Cr3Si/AlGaN2 (10-10) Schottky junction
functional: ML-r2SCAN with HSE06 band edges
remark: this method failed a lab check
electron injection barrier: 1.7 eV

orthorhombic Sr2In2O5 (100) on top of cubic BN (110)
functional: ML-r2SCAN+rVV10
remark: this method failed a lab check
work of separation: 1.8 J m⁻²

AlMo(BO3)2(02-27) surface in R32, #155
functional: an ML model of the study of adsorption in HSE06 (starting from r2SCAN's structures)
HSE06 ΔE_ads(H): 0.1 eV

tetragonal NbAs (101) on top of orthorhombic Cu2MgSiS4 (110)
functional: ML-r2SCAN+rVV10
remark: this method failed a lab check
work of separation: 1.1 J m⁻²

SrNb2Se6 in P-31m
functional: ML-r2SCAN
remark: without LO-TO splitting
top zone-centre optical mode: 261 cm-1

InCrNbO7 in R-3, #148
functional: ML-r2SCAN
ε_inf: 4.3

MoB on InGaAs2(001)
functional: ML-r2SCAN with HSE06 band edges
remark: this method failed a lab check
electron injection barrier: 0.0 eV

interface between CoAl (110) and CaZrO3 (001)
functional: ML-r2SCAN+rVV10 with HSE06 band edges
electron injection barrier: 1.8 eV